Estimates, from a fitted model

For each compound: ML-estimated volume per atom [Å³]; ML-estimated Debye temperature [K]; ML-estimated enthalpy of formation [eV/atom]; ML-estimated elastic modulus [GPa]; ML-estimated thermal conductivity [W/(m K)]
Ca2Sr2As2O, 25, 314, -1.9, 90, 1.49
Nd2SiO5, 14.0, 418, -3.7, 144, 2.76
VZn, 14.0, 429, -0.06, 173, 35.0
CaGa2P7Pr, 20, 366, -0.74, 103, 1.89
AgB6S6, 16.2, 367, -0.34, 63, 3.72
TaFe0.25Ga0.75O3 (space group R-3c), 12.3, 387, -2.5, 171, 1.89
CeN2P2, 14.7, 463, -1.1, 174, 6.6
LiHfTe2 (space group P-3m1), 24, 199, -1.1, 66, 8.3
C9ClF5NY, 15.3, 227, -0.9, 16.6, 2.11
NdP2H7Se7, 19.7, 178, -0.41, 21.0, 1.16
ZnC2SNO6F, 13.5, 323, -1.3, 39.0, 1.74
Cu4Na2O7Pt, 11.2, 330, -1.0, 96, 3.74
C5H8Br3BiP, 15.5, 177, -0.14, 14.1, 1.40
PH9C3AuBr3, 14.6, 158, -0.17, 11.8, 1.22
CoK6Gd5O4, 30, 194, -1.4, 32.3, 1.53
Cd3Nd, 24, 203, -0.36, 67, 26.3
Ca7In3O2 (space group Cmmm), 24, 307, -1.4, 78, 5.1
CuH4O8V2, 10.1, 425, -1.6, 70, 2.12
NiO2Rb, 16.4, 278, -1.3, 64, 3.45
Br6K2Pb, 34, 123, -1.3, 15.1, 0.478
Ni2SnY (space group Fm-3m), 16.8, 289, -0.56, 95, 11.6
CaMgNi, 22, 311, -0.16, 58, 40.8
ClK2O5Pb2S, 19.8, 197, -1.7, 32.0, 0.87
Na2O7P2Sr, 13.4, 426, -2.8, 67, 1.48